Crystal, Space group, Case, Functional, Result
In3Au5SO12, Cm, temperature: 300, ML-DFT-r2SCAN, "isotope-pure κph at T = 300 K, averaged over directions (BTE, r2SCAN) 4.7 W/(m K)"
ZnInSeS, I212121, calculated at 300 K, ML-DFT-r2SCAN, isotope-pure lattice thermal conductivity (LTC) 5.9 W/(m K)
SrHfV2WO11, P3m1, calculated at 300 K, ML-DFT-r2SCAN, isotope-pure lattice thermal conductivity (LTC) 1.24 W/(m K)
calcium aluminum gold selenide (Ca6Al2Au4Se15), P-3m1, calculated at 300 K, ML-r2SCAN+rVV10, isotope-pure lattice thermal conductivity (LTC) 1.17 W/(m K)
NiRh2O4, Fd-3m, at 300 K, ML-r2SCAN+U, isotope-pure lattice thermal conductivity (LTC) 48 W/(m K)
Zn16TeS7O8, Imm2, at 300 K, ML-r2SCAN+rVV10, isotope-pure lattice thermal conductivity (LTC) 9.9 W/(m K)
ordered Mg0.5Zn0.5Si2Sb2As2, I-4, -, ML-DFT-r2SCAN, "isotope-pure κph at T = 300 K, averaged over directions (BTE, r2SCAN) 9.0 W/(m K)"
lithium cadmium silver sulfide (Li7Cd2Ag7S9), P-3, calculated at 300 K, ML-DFT-r2SCAN, isotope-pure lattice thermal conductivity (LTC) 0.57 W/(m K)
Ag2TeSF12, Amm2, calculated at 300 K, ML-DFT-r2SCAN, isotope-pure lattice thermal conductivity (LTC) 0.49 W/(m K)
calcium niobium tungsten oxide (Ca2NbWO6), P21/c, calculated at 300 K, ML-r2SCAN+U, isotope-pure lattice thermal conductivity (LTC) 5.6 W/(m K)
Mg3Cd9Te4S8, Fdd2, -, ML-r2SCAN+rVV10, "isotope-pure κph at T = 300 K, averaged over directions (BTE, r2SCAN) 2.29 W/(m K)"
sodium nickel platinum selenide (Na3Ni4Pt2Se9), R-3m, -, ML-DFT-r2SCAN, "isotope-pure κph at T = 300 K, averaged over directions (BTE, r2SCAN) 2.34 W/(m K)"